compound, space group, functional, min. plasma freq. [eV]
Ni5GaAl3Sc, P3m1, ML-DFT-r2SCAN, 4.0
Sr5MgZn5B3Rh6, Imma, ML-DFT-r2SCAN, 2.3
Rh3Mn2O2, C2/m, ML-DFT-r2SCAN, 1.5
Cr8VNb2, P1, ML-DFT-r2SCAN, 2.1
Os4Cu12Al6Ta2Sr9, C2/m, ML-DFT-r2SCAN, 1.4
Co6SrS8, R-3, ML-DFT-r2SCAN, 0.8
Mn6HoGe6, P312, ML-DFT-r2SCAN, 1.4
Ba10GdCo3Ir6O28, P63/mmc, ML-DFT-r2SCAN, 0.3